Source of all values: a machine-learned model estimating the named method's output, not calculations or measurements. Some random noise has been added.

Method: estimated HSE06; property: binding energy (cost of moving the two defects far apart, all species neutral); structure: the Ru-on-Zn substitution in the first coordination shell of an extra Cl atom between lattice sites in ZnTe (F-43m); value: 2.30 eV.
When a pair of adjacent defects in ZnO comprising the B_i defect and Co substituting for Zn is treated with estimated HSE06, the defect binding energy (pair and separate parts all uncharged, positive means bound) is 2.8 eV.
When the first-neighbour pair formed by a single Cl atom replacing N and an interstitial Nb atom in bulk hexagonal BN (remark: all defects neutral) is treated with estimated HSE06, the pairwise binding energy is about 2.4 eV.
Estimated association energy (energy released on pairing, with all species neutral) for bulk hexagonal BN containing a single H interstitial and Li at a site normally held by B as nearest neighbours (estimated HSE06): 6.0 eV.
The entry for a defect pair in LaAlO3 (R-3c) with substitutional Si on the O site next to substitutional As on the O site (remark: all defects neutral) records the estimated HSE06 pairwise binding energy as about 2.1 eV.
Note that the estimated HSE06 neutral-pair binding energy for substitutional Mg on the Ga site and an empty In lattice site side by side in InGaAs2 (P-4m2) is 0.3 eV.
